Predictions of a model fitted to DFT for materials that may not exist (not calculations).

BaO2(110) (I4/mmm)/Cu2O(111) (Pn-3m) junction / ML-r2SCAN+rVV10 with HSE06 band edges / valence band offset (film relative to the substrate): -1.14 eV